compound; symmetry; method; electron effective mass [m₀]
Cd2 Na3 O6 Sb1; No. 12; ML-DFT-r2SCAN; 0.3
ordered Li₀.₅Na₀.₅Se₂O₇; No. 2; ML-DFT-r2SCAN; 1.5
SmCrO3; Pnma; ML-DFT-r2SCAN; 1.3
O12 V1 Zr6; No. 2; ML-r²SCAN+U; 5
C12H12N10O10Se2Mn; P-1; ML-r²SCAN+rVV10; 8
As2 O6 Sr1; No. 62; ML-DFT-r2SCAN; 0.4
MgZr3NiO8; I4; ML-r²SCAN, without spin-orbit coupling, over all directions; 3
Br1 H1 Se1 Zr1; No. 160; ML-r²SCAN+rVV10; 1.0
Co1 O5 Sr2 Y1; No. 12; ML-r²SCAN+U; 26
B1 H1 O9 P2 Rb1 V1; No. 14; ML-DFT-r2SCAN; 13
O10 S2 Te4; No. 62; ML-DFT-r2SCAN; 1.1
Ag2 In1 O4; No. 15; ML-DFT-r2SCAN; 2.0
C₁₃H₁₅BrNO₅Re; No. 2; ML-r²SCAN+rVV10; 11
Be4 Ge1 K12 Mn1 O14; No. 136; ML-DFT-r2SCAN; 13
Al1 Se3 Y1; No. 20; ML-HSE06 + SOC; 0.7
RbLuS2; R-3m; ML-DFT-r2SCAN; 0.5
La2ScAlS6; R3; ML-DFT-r2SCAN; 1.4
Ce3 La1 Na4 S8; No. 166; ML-DFT-r2SCAN; 3
Bi1 Cl6 Er1; No. 5; ML-r²SCAN+rVV10; 2.7
C₃₀H₃₀N₄O₈; No. 2; ML-r²SCAN+rVV10; 7
ordered MgAl₂Te₀.₅Se₁.₅S₂; No. 66; ML-r²SCAN+rVV10; 0.4
As2 Li3 Lu1; No. 164; ML-DFT-r2SCAN; 0.3
Ac2 K1 Pa1 Rb1 S6; No. 1; ML-r²SCAN+rVV10; 7
Ag2 Mg1 Se4 Si1; No. 82; ML-HSE06 with spin-orbit coupling where it matters, over all directions; 0.19
Ba2MgZrS5; Cmc21; ML-r²SCAN+rVV10; 0.7
Fe1 Hg1 O6 Pt2; No. 65; ML-r²SCAN+U; 1.3
Ag1 Cd3 Co1 F12 Sn1; No. 4; ML-DFT-r2SCAN; 2.6
LiYVCl6; P-31c; ML-r²SCAN+U+rVV10; 5
RbNi2GaO6; C2/m; ML-r²SCAN+U; 3
B16As3RhO11; C2/m; ML-DFT-r2SCAN; 1.2
Cr1 S3 Tl1; No. 62; ML-r²SCAN+U; 0.8
N3 O1 V2 Zn2; No. 17; ML-DFT-r2SCAN; 1.7